Wherever a method is named below, the value is a machine-learned estimate of what it would give, not a calculation or measurement. Some random noise has been added.

The short answer is that the estimated HSE06 full dissociation energy (cost of separating the cluster into a vacancy and individual dopants, all neutral) for a dopant-vacancy complex of composition NAs2V in diamond-cubic germanium is about 4.9 eV.
The estimated HSE06 prediction for the total cluster binding energy of the vacancy-centred AlZnV cluster in Si-I (remark: all defects neutral) is about 3.4 eV.
For a system consisting of the complex formed when the copper interstitial joins a vacancy decorated with one N on adjacent substitutional sites in α-germanium, the estimated HSE06 interstitial binding energy (relative to the existing neutral cluster and a distant neutral interstitial, positive if bound) is 3.29 eV.
In the case of the Co–Au complex (Coᵢ–Au(Ge)) in zinc-blende Si₀.₅Ge₀.₅ (No. 216, ordered alloy), the E_bind (neutral defects, positive = bound) from estimated HSE06 is about 1.2 eV.
Property: binding energy of the complex (neutral pair from neutral constituents, isolated defects minus complex); system: Co in an interstitial position neighboring Mo in an interstitial position in Ge (germanium); estimated HSE06 value: about 1.2 eV.
For the vacancy-centred ZnC3V cluster in diamond-cubic germanium (Fd-3m, No. 227) (remark: all defects neutral), the cumulative binding energy expected from estimated HSE06 is 1.7 eV.
Turning to diamond-cubic Ge (Fd-3m) containing interstitial chromium attached to a vacancy decorated with two B on adjacent substitutional sites, the estimated HSE06 capture energy (drop in energy on adding one neutral interstitial to the neutral cluster) amounts to about 4.0 eV.
The predicted sequential binding energy (energy with which the preformed neutral cluster holds one further neutral interstitial) for the Ag_i defect held at the dopant-decorated vacancy Bi4V in Ge, using estimated HSE06, is 1.0 eV.
With estimated HSE06, the binding energy (positive if they attract) (between neutral defects) for Mo on Si's site next to Na on Si's site in diamond cubic Si (Fd-3m) is about 1.7 eV.
Checked the estimated HSE06 association energy (neutral defects, > 0 is attractive) for Nb on Ge's site next to interstitial Ag in zinc-blende SiGe (F-43m, an ordered alloy) and got 2.1 eV.
The estimated HSE06 data give the stepwise interstitial binding energy for a dopant-vacancy complex of composition Sb4V in diamond-cubic Ge (Fd-3m) with the sulfur interstitial attached (remark: all defects neutral) as 0.3 eV.
At the estimated HSE06 level, the pairing energy (isolated defects minus complex) for neutral pair from neutral constituents for Bi on Si's site next to interstitial Ta in diamond cubic Si (Fd-3m) is 0.3 eV.
Our estimated HSE06 estimate of the binding energy E_b for neutral pair from neutral constituents (positive if bound) for Be on Si's site next to Pt on Si's site in diamond cubic Si (Fd-3m) is 0.4 eV.
